Machine-learning estimates for known or invented materials.

Within ML-r²SCAN+rVV10, BaNaSb<sub>3</sub> (C2/m) is found to have a plasma frequency of 1.58 eV.

Mg<sub>2</sub>LaLi (P4<sub>2</sub>/mmc) was studied in ML-r2SCAN, where its plasma frequency equals 3.00 eV.

Within ML-r2SCAN, Fe<sub>2</sub>Si (P-62m) is found to have a plasma frequency of 3.37 eV.

Ir<sub>4</sub>Zn<sub>6</sub>Al<sub>2</sub>Sc (I4/mmm) was studied in ML-r2SCAN, where its plasma frequency equals 4.18 eV.